- orthorhombic Sb$_2$S$_3$(100) on an orthorhombic GeF$_2$(101) substrate: ML-r²SCAN+rVV10 (remark: this method failed a lab check) work of separation W$_{sep}$ 0.2 J m-2
- tetragonal BaSe$_3$(001) on a cubic Ag(110) substrate, lattice match 4: ML-r²SCAN+rVV10 (remark: this method failed a lab check) work of separation W$_{sep}$ 1.1 J m-2
- cubic GaAs(111)B on a monoclinic Pb$_2$O$_3$(10-1) substrate: ML-r²SCAN+rVV10 (remark: this method failed a lab check) work of separation W$_{sep}$ 1.5 J m-2
- Fm-3m Ar(110) on I41/amd ScVO4(110): ML-r²SCAN+rVV10 (remark: this method failed a lab check) work of separation W$_{sep}$ 0.2 J m-2
- P63/m Nb3S4(11-20) on C2/c BiO2(001): ML-r²SCAN+rVV10 (remark: this method failed a lab check) work of separation W$_{sep}$ 1.9 J m-2
- orthorhombic TiGe$_2$(010) on a tetragonal YSi$_2$(001) substrate: ML-r²SCAN+rVV10 (remark: this method failed a lab check) work of separation W$_{sep}$ 1.9 J m-2
- tetragonal CdSnAs$_2$(100) on a hexagonal CuScO$_2$(11-22) substrate: ML-r²SCAN+rVV10 (remark: this method failed a lab check) work of separation W$_{sep}$ 1.0 J m-2
- cubic LiCl(100) on a rhombohedral Ga$_2$O$_3$(10-11) substrate: ML-r²SCAN+rVV10 (remark: this method failed a lab check) work of separation W$_{sep}$ 0.7 J m-2
- hexagonal V$_2$AlC(0001) on a cubic KCl(100) substrate: ML-r²SCAN+rVV10 (remark: this method failed a lab check) work of separation W$_{sep}$ 0.5 J m-2
- cubic V(110) on a monoclinic As$_2$Se$_3$(010) substrate: ML-r²SCAN+rVV10 (remark: this method failed a lab check) work of separation W$_{sep}$ 3.1 J m-2
- orthorhombic Cu$_2$HgSiS$_4$(110) on a cubic K$_2$Se(110) substrate: ML-r²SCAN+rVV10 (remark: this method failed a lab check) work of separation W$_{sep}$ 0.6 J m-2
- Pnma YCuS2(100) on F-43m AlSb(111)B: ML-r²SCAN+rVV10 (remark: this method failed a lab check) work of separation W$_{sep}$ 0.7 J m-2
- monoclinic Ca$_3$V$_2$O$_8$(11-2) on a hexagonal V$_2$GaC(0001) substrate: ML-r²SCAN+rVV10 (remark: this method failed a lab check) work of separation W$_{sep}$ 2.6 J m-2
- trigonal Sb$_2$Te(0001) on a cubic CdTe(110) substrate: ML-r²SCAN+rVV10 (remark: this method failed a lab check) work of separation W$_{sep}$ 0.2 J m-2
- cubic SrS(100) on a hexagonal BaAgSb(0001) substrate: ML-r²SCAN+rVV10 (remark: this method failed a lab check) work of separation W$_{sep}$ 0.4 J m-2
- cubic NdZn(100) on a hexagonal TlInS$_2$(0001) substrate: ML-r²SCAN+rVV10 (remark: this method failed a lab check) work of separation W$_{sep}$ 1.5 J m-2
- orthorhombic GdScO$_3$(001) on a rhombohedral ZnTiO$_3$(0001) substrate: ML-r²SCAN+rVV10 (remark: this method failed a lab check) work of separation W$_{sep}$ 1.5 J m-2
- orthorhombic Nb$_5$B$_6$(010) on a trigonal CaMg$_2$As$_2$(0001) substrate, lattice match 2: ML-r²SCAN+rVV10 (remark: this method failed a lab check) work of separation W$_{sep}$ 2.0 J m-2
- Fm-3m Pd(100) on F-43m ZnTe(110): ML-r²SCAN+rVV10 (remark: this method failed a lab check) work of separation W$_{sep}$ 2.1 J m-2
- monoclinic Sr$_2$Ru$_3$O$_{10}$(10-1) on an orthorhombic LiC(011) substrate: ML-r²SCAN+rVV10 (remark: this method failed a lab check) work of separation W$_{sep}$ 1.2 J m-2
- Pm-3m CoAl(100) on Fm-3m Ni(111), fit 2: ML-r²SCAN+rVV10 (remark: this method failed a lab check) work of separation W$_{sep}$ 4.9 J m-2
- hexagonal MnSb(10-11) on a tetragonal TaNi$_2$(001) substrate: ML-r²SCAN+rVV10 (remark: this method failed a lab check) work of separation W$_{sep}$ 3.0 J m-2
- tetragonal SrO$_2$(001) on an orthorhombic Sr$_3$GeO(010) substrate: ML-r²SCAN+rVV10 (remark: this method failed a lab check) work of separation W$_{sep}$ 0.9 J m-2
- hexagonal SrPd$_5$(0001) on an orthorhombic CaCl$_2$(010) substrate: ML-r²SCAN+rVV10 (remark: this method failed a lab check) work of separation W$_{sep}$ 0.8 J m-2
- Fm-3m Ni(111) on P-3m1 HfSe2(0001): ML-r²SCAN+rVV10 (remark: this method failed a lab check) work of separation W$_{sep}$ 1.1 J m-2
- cubic CuBr(110) on an orthorhombic DyCl$_3$(010) substrate: ML-r²SCAN+rVV10 (remark: this method failed a lab check) work of separation W$_{sep}$ 0.1 J m-2
- tetragonal ZnF$_2$(110) on a trigonal CaMg$_2$N$_2$(0001) substrate: ML-r²SCAN+rVV10 (remark: this method failed a lab check) work of separation W$_{sep}$ 1.1 J m-2
- cubic TaC(100) on a cubic TiTc(110) substrate: ML-r²SCAN+rVV10 (remark: this method failed a lab check) work of separation W$_{sep}$ 3.9 J m-2
- trigonal SnS$_2$(0001) on a cubic CaO(100) substrate: ML-r²SCAN+rVV10 (remark: this method failed a lab check) work of separation W$_{sep}$ 0.4 J m-2
- cubic Cu$_3$Au(111) on a tetragonal PtS(101) substrate: ML-r²SCAN+rVV10 (remark: this method failed a lab check) work of separation W$_{sep}$ 1.9 J m-2
- tetragonal Ba$_2$OTe(001) on a hexagonal WSe$_2$(0001) substrate: ML-r²SCAN+rVV10 (remark: this method failed a lab check) work of separation W$_{sep}$ 0.3 J m-2
- cubic ThRh$_3$(111) on a hexagonal MoTe$_2$(0001) substrate: ML-r²SCAN+rVV10 (remark: this method failed a lab check) work of separation W$_{sep}$ 1.4 J m-2